Source of all values: a machine-learned model estimating the named method's output, not calculations or measurements. Some random noise has been added.

Within the ML-estimated r²SCAN approximation, the work of separation (relaxed separated slabs minus the joined interface, per unit area, with the impurity on its preferred side) for the Au(001)/VB(111) interface with boron at a dose of 7.6e14 cm^-2 (remark: not checked against measurements) takes the value 2.29 J/m2.
If ML-estimated r2SCAN+rVV10 is used for the interface between Au(111) and IrO2(110) containing chlorine impurities at 6.7e14 cm⁻² (remark: this method has passed no lab check, and failed one on pairs that react), the resulting work of separation after relaxation is about 1.2 J/m2.
The ML-estimated r²SCAN value of the film-substrate work of separation (including relaxation, with the impurity remaining on the surface where it is more stable) for the Nb(110)-on-LaOCl(001) interface carrying chromium impurities at 1.2e15 cm⁻² (remark: not checked against measurements) is about 0.8 J/m2.
Property: work of adhesion (energy per area to part the interface into relaxed surfaces, leaving the impurity where the energy is lower); system: the Nb(110)/YF3(010) boundary decorated with 8.4e14 fluorine atoms per square centimetre (remark: not checked against measurements); ML-estimated r²SCAN value: 0.38 J/m2.
For a system consisting of TiN(001) deposited over an amount of carbon equivalent to 0.41 ML on ThO2(110) (remark: not checked against measurements), the ML-estimated r²SCAN relaxed work of separation is about 0.6 J/m2.
Using ML-estimated r2SCAN+rVV10, we find that the separation energy per unit area (after relaxation, impurity kept on the side that minimizes the energy) for MgF2(110) covered first with 1.0e15 carbon atoms per square centimetre and then with Cu(111) (remark: this method failed a lab check: a work of adhesion's change between two substrates) is 0.6 J/m2.
Entry for TiAl-ended Ti3AlC(111) coated with Nb(110), with fluorine at a dose of 1.3e15 cm^-2 at the boundary (remark: this method has passed no lab check, and failed one on pairs that react): ML-estimated r2SCAN+rVV10 relaxed work of adhesion = about 0.91 J/m2.
We consider corundum-type Al2O3(0001) coated with Sn(100), with hydrogen at a dose of 1.1e15 cm^-2 at the boundary (remark: not checked against measurements), for which the ML-estimated r²SCAN impurity-modified work of separation is 0.0 J/m2.
Q: What is the ML-estimated r2SCAN+rVV10 work of separation for Hf-ended SrHfO3(010) coated with Fe(110), with chlorine at an areal density of 9.8 nm^-2 at the boundary (remark: this method failed a lab check: a work of adhesion's change between two substrates)? A: 0.4 J/m2.
Question: For the interface between La(001) and YF3(010) containing 6.0 atoms of chlorine per square nanometre (remark: this method failed a lab check: a work of adhesion's change between two substrates), what is the relaxed separation work (lower of the values for leaving the impurity on the film or on the substrate) in ML-estimated r2SCAN+rVV10? Answer: about 0.5 J/m2.
With exchange and correlation described by ML-estimated r²SCAN, the work of adhesion (energy per area to part the interface into relaxed surfaces, leaving the impurity where the energy is lower) for Sr(001) in contact with Ti-ended TiB2(0001) across an interface containing 6.3e14 atoms/cm² of nitrogen (remark: not checked against measurements) is 1.83 J/m2.
ML-estimated r2SCAN+rVV10 work of separation after relaxation for the Au(111)-on-Ti-ended PbTiO3(100) interface carrying nitrogen at a coverage of 1/3 ML (remark: this method failed a lab check: a work of adhesion's change between two substrates): 0.8 J/m2.
Our ML-estimated r2SCAN+rVV10 estimate of the relaxed adhesion energy (work per area to split the interface, minimized over which surface keeps the impurity) for Rh(111) bonded to baddeleyite-type ZrO2(-111) with aluminum impurities at 6.8e14 cm⁻² in between (remark: this method failed a lab check: a work of adhesion's change between two substrates) is 1.67 J/m2.
